Every entry in this file is a machine-learned estimate of what the listed functional would return, not a calculated or measured result. Some random noise has been added.

The short answer is that the ML-predicted r²SCAN relaxed work of adhesion for a film of Pt3Sn (111) on Pd-terminated PdCoO2 (0001) (delafossite structure) with 1.2e15 aluminum atoms per square centimetre at the interface (remark: not checked against measurements) is 3.66 J/m2.
With exchange and correlation described by ML-predicted HSE, the binding energy for neutral defects (energy cost of separating the pair) for zirconium on a lattice site complexed with an interstitial aluminum atom in diamond cubic silicon is 1.44 eV.
With the ML-predicted r²SCAN functional, the solute segregation energy (energy with the dopant at its preferred interface site less that with it in the semiconductor) for a single carbon interstitial where Ca5Si3 meets Ge (111) (remark: an idealized interface) works out to -1.57 eV.
ML-predicted r²SCAN puts the solute segregation energy (energy with the dopant at its preferred interface site less that with it in the semiconductor) for substitutional gallium on the Si site sitting between the HfSn film and the SiGe (110) surface (remark: an idealized interface) at -0.9 eV.
Density functional theory with ML-predicted r2SCAN+rVV10 puts the relaxed interfacial work of separation for the Cu (111)/B-terminated ZrB2 (0001) (aluminium diboride structure) interface with 0.17 ML of chlorine (remark: this method has passed no lab check, and failed one on pairs that react) at 2.35 J/m2.
Modelling the complex formed when interstitial palladium joins the P3V cluster in diamond cubic Si (Fd-3m) with ML-predicted HSE, one finds that the trap binding energy (last interstitial only, all species neutral, positive if trapped) is 3.7 eV.
[ML-predicted r²SCAN] The segregation energy (best interface site versus semiconductor bulk, negative values favour pile-up) for substitutional beryllium on the Si site at the boundary between Si (100) and a film of LaPd3 (relaxed from COD 1523422) (remark: an idealized interface) is -2.2 eV.
For the E_bind for neutral pair from neutral constituents (positive if bound) for the silver-fluorine pair (Ag_Ge–F_Ge) in diamond-cubic germanium (Fd3̄m), the ML-predicted HSE value is 1.9 eV.
For an overlayer of Ru (0001) on RuO2 (101) (rutile structure) with carbon impurities at 3.1e14 cm⁻² at the buried interface (remark: not checked against measurements), the interfacial work of separation (both surfaces relaxed, impurity retained by the one that binds it more strongly) at the ML-predicted r²SCAN level of theory is about 2.0 J/m2.
Next is the P–Nb complex (P_F–Nbᵢ) in cubic CaF₂, where ML-predicted HSE puts the pair binding energy (neutral pair from neutral constituents, isolated defects minus complex) at about 6.4 eV.
For reference, the ML-predicted HSE binding energy (positive if they attract) (between neutral defects) for the W_Si-Ag_i associate in zinc-blende Si0.5Ge0.5 (modeled as an ordered alloy) is 1.6 eV.
